Estimated by a model fitted to DFT

compound	method	remark	work of separation W_sep [J m-2]
Im-3m Ta(110) on P42/mnm NiF2(100)	surrogate r2SCAN+rVV10	this method failed a lab check: work of separation	1.25
monoclinic YTaO4(010)/rhombohedral RbHoS2(0001)	surrogate r2SCAN+rVV10	-	0.21